Compound & Symmetry & Case & Theory & Remark & Result \\
\hline
tetragonal Au$_{2}$O$_{3}$ & I4$_{1}$md, tetragonal & gold self-interstitial (Au$_{\mathrm{i}}$) & ML-r²SCAN+rVV10 with HSE06 band edges & further charges may be stable & (+/0) defect level above the top of the valence band 1.96 eV \\
rhombohedral Sc$_{2}$Fe$_{3}$Ga & R$\bar{3}$m, rhombohedral & - & ML-r2SCAN & - & Drude plasma frequency 2.72 eV \\
Sm2CuPO4 & P1 & - & ML-r2SCAN & - & electronic part of the relative permittivity (ε$_{el}$) 5.56 \\
amorphous Si$_{0.67}$Sc$_{0.15}$Ti$_{0.15}$Ta$_{0.03}$O$_{1.03}$N$_{0.61}$ & - & - & ML-HSE06 & a learned potential made the glass & predicted energy gap including band tails 3.24 eV \\
Y2GeO4(TiO3) & P-1 & - & ML-r2SCAN & - & predicted E$_{g}$ 3.73 eV \\
Li2O & Pnma & S on O's site, in the growth that favours it most & ML-r²SCAN with HSE06 band edges & further charges may be stable & formation energy with the Fermi level at midgap 2.12 eV \\
Cu(111) bonded to La-terminated La$_{2}$SiO$_{5}$(010) & - & - & ML-r²SCAN+rVV10 with HSE06 band edges & - & n-type Schottky barrier height 2.51 eV \\
cubic LiH(100) with a hexagonal Sm(0001) overlayer & - & - & ML-r²SCAN+rVV10 & this method failed a lab check & interfacial work of separation 0.90 J m⁻² \\
orthorhombic Cu$_{2}$ZnPdO$_{4}$ (151) surface & Cmmm, orthorhombic & - & ML-r²SCAN+U+rVV10 & - & IP 5.49 eV \\
tetragonal Li$_{2}$SrP$_{2}$ & I4/mmm, tetragonal & - & ML-HSEsol & - & predicted E$_{g}$ 0.61 eV \\
monolayer h-BN contacted by Bi(0001) & - & - & ML-r²SCAN+rVV10 with HSE06 band edges & this method failed a lab check & n-type Schottky barrier height 2.83 eV \\
tetragonal CsLuF$_{4}$ & P4/nbm, tetragonal & - & ML-r2SCAN & - & G-modulus 22.5 GPa \\
Na9Mn2O7 & Pca21 & - & ML-r²SCAN+U & - & electron effective mass 1.52 m_0 \\
monolayer GaS on Co(0001) & - & - & ML-r²SCAN+rVV10 & - & W$_{ad}$ (unrelaxed) 0.85 J m⁻² \\
monoclinic MnGa$_{15}$Mo$_{8}$O$_{48}$ & C2, monoclinic & - & ML-HSE06 & - & predicted E$_{g}$ 2.55 eV \\
hexagonal Zr$_{3}$Al$_{3}$C$_{5}$(0001)/orthorhombic MgSiN$_{2}$(120) & - & - & ML-r²SCAN+rVV10 with HSE06 band edges & this method failed a lab check & n-type Schottky barrier height 2.73 eV \\